ML estimates for real and hypothetical materials (not calculations).

ML-DFT (r2SCAN) run on monoclinic Mg3Au7 (No. 12) finished: bulk elastic modulus = 117 GPa